Estimated by a model fitted to DFT

| formula | theory | remark | work of separation [J/m²] |
|---|---|---|---|
| Nb$_{5}$Ge$_{3}$(110) (I4/mcm)/ZrO$_{2}$(110) (Pca2$_{1}$) stack | ML-predicted r2SCAN+rVV10 | this method failed a lab check: work of separation | 2.2 |
| VB(010) (Cmcm)/Ti$_{8}$Se$_{3}$(20$\bar{1}$) (C2/m) stack | ML-predicted r2SCAN+rVV10 | - | 4.7 |
| Te(10$\bar{1}$0) (P3$_{1}$21)/Cu$_{2}$ZnSiTe$_{4}$(001) (I$\bar{4}$2m) stack | ML-predicted r2SCAN+rVV10 | - | 0.4 |
| Fm-3m Co2MnAl(111) on Pnma PtSi(101) | ML-predicted r2SCAN+rVV10 | - | 4 |
| ZrSi(010) (Cmcm)/Zr(10$\bar{1}$0) (P6$_{3}$/mmc) stack | ML-predicted r2SCAN+rVV10 | - | 3.5 |
| Ir(110) (Fm$\bar{3}$m)/AlGaAs$_{2}$(112) (P$\bar{4}$m2) [zincblende (110)] stack | ML-predicted r2SCAN+rVV10 | this method failed a lab check: work of separation | 3.2 |
| V$_{3}$Ge(100) (Pm$\bar{3}$n)/LaSn$_{3}$(100) (Pm$\bar{3}$m) stack | ML-predicted r2SCAN+rVV10 | - | 3.1 |
| I41/a BaAu2O4(100) on Pna21 MgGeN2(100) | ML-predicted r2SCAN+rVV10 | - | 2.1 |
| InTe(100) (Fm$\bar{3}$m)/FeNi(100) (P4/mmm) stack | ML-predicted r2SCAN+rVV10 | - | 2.1 |
| Zn(0001) on SiO2(001) (α-cristobalite structure) | ML-predicted r2SCAN+rVV10 | this method failed a lab check: a work of adhesion's change between two substrates | 1.1 |
| Pm-3m TbZn(100) on I4/mcm Mo5Si3(110) | ML-predicted r2SCAN+rVV10 | - | 3.5 |
| NaTlO$_{2}$(10$\bar{1}$4) (R$\bar{3}$m)/Au$_{2}$O$_{3}$(100) (Fdd2) stack | ML-predicted r2SCAN+rVV10 | - | 1 |